Estimated by a model fitted to DFT

ML-predicted r²SCAN+rVV10 predicts that I4/mmm In(001) on P213 RuGe(100) (remark: this method failed a lab check: work of separation) has a work of separation of 2.14 J/m².
ML-predicted r²SCAN+rVV10 predicts that Al(110) on PbS(110) (remark: this method failed a lab check: work of separation) has a work of separation of 0.97 J/m².
ML-predicted r²SCAN+rVV10 predicts that Fm-3m InTe(100) on P-3m1 HfS2(0001) (remark: this method failed a lab check: work of separation) has a work of separation of 0.33 J/m².
ML-predicted r²SCAN+rVV10 predicts that AcOCl(001) on TiO<sub>2</sub>(100) [P4<sub>2</sub>/mnm] has a work of separation of 0.54 J/m².
ML-predicted r²SCAN+rVV10 gives Pb(111) on NbTe<sub>4</sub>(111) a work of separation of 0.72 J/m².
ML-predicted r²SCAN+rVV10 gives V<sub>3</sub>Si(111) on Ga(001) a work of separation of 3.6 J/m².
ML-predicted r²SCAN+rVV10 predicts that MgPd(100) on CaCl<sub>2</sub>(100) (remark: this method failed a lab check: work of separation) has a work of separation of 0.52 J/m².
ML-predicted r²SCAN+rVV10 gives Pm-3m FeCo(110) on C2/m MgV2O6(001) (remark: this method failed a lab check: work of separation) a work of separation of 1.67 J/m².
ML-predicted r²SCAN+rVV10 gives Ag(110) on TiGa<sub>3</sub>(101) a work of separation of 2.16 J/m².
ML-predicted r²SCAN+rVV10 predicts that C2/m TaAs2(10-1) on P63/mmc MoSe2(0001) (remark: this method failed a lab check: work of separation) has a work of separation of 0.28 J/m².
ML-predicted r²SCAN+rVV10 gives I41md TaAs(101) on Immm Na2PtO2(001) (remark: this method failed a lab check: work of separation) a work of separation of 0.71 J/m².
ML-predicted r²SCAN+rVV10 predicts that C2/c Cu6Sn5(100) on R-3c IrF3(10-14) (remark: this method failed a lab check: work of separation) has a work of separation of 2.84 J/m².
ML-predicted r²SCAN+rVV10 gives Cu<sub>6</sub>Sn<sub>5</sub>(100) on ZrTe<sub>2</sub>(0001) a work of separation of 0.54 J/m².
ML-predicted r²SCAN+rVV10 predicts that Nb<sub>3</sub>Pt(110) on WC(11-20) has a work of separation of 5.14 J/m².
ML-predicted r²SCAN+rVV10 gives TmAu(111) on InP(111)A (remark: this method failed a lab check: work of separation) a work of separation of 2.4 J/m².
ML-predicted r²SCAN+rVV10 gives HfC(100) on WSi<sub>2</sub>(110) a work of separation of 2.84 J/m².